{"compound": "Mn3Mo3As9Se20S2", "space_group": "P-42m", "method": "ML-r2SCAN", "plasma frequency [eV]": 0.71}